Estimated by a model fitted to DFT

beta-Ga2O3 in C2/m, Al on Ga's site next to Cu on Ga's site; ML-DFT-HSE06; E$_{bind}$ (Al$_{Ga}$ (q = 0) + Cu$_{Ga}$ (q = +1) -> (Al$_{Ga}$–Cu$_{Ga}$) (q = +1), positive if bound): 0.05 eV
hexagonal gallium nitride, Na$_{i}$–Be$_{Ga}$ pair; surrogate DFT-HSE06; E$_{bind}$ (Fermi energy at the valence band edge, positive if bound): 0.44 eV